Estimates, from a fitted model

# ML-estimated specific resistance [μΩ cm]; ML-estimated enthalpy of formation [eV per atom]
CePt2Pb is 55 -0.82
Mn₂AlAs is 206 -0.41
AlNb₂O is 98 -1.28
Sc₄Si₅ is 49.4 -0.78
Ti₅Al₃As is 94 -0.60
NdAl₀.₅₄Si₁.₄₆ is 56 -0.71
HfNi₂B₂C is 56 -0.53
Nd₄Sc₈Si is 184 -0.28
InGa₂Mo₂ (space group P6₃/mmc) is 88 -0.10
Ho₄Ni₀.₉₅Pd₀.₀₅As₁₄ is 118 -0.68
MnTaS₃ is 262 -1.16
AlPtPb is 33.4 -0.54
Ti₃MgN₂ is 81 -1.34
LaPd₂ is 35.1 -0.85
Ca(FeB3)2 is 78 -0.41
CoFeZn₀.₆Pt₀.₄Ge is 128 -0.23
Dy₂MnGe₂ is 159 -0.79
Zn₂SnIr is 41.7 -0.30
Sm₂₁Fe₈Bi₇C₁₂ is 294 -0.58
Eu₂PrO₂ (space group I4/mmm) is 165 -2.57
CoGe₂ is 24.1 -0.14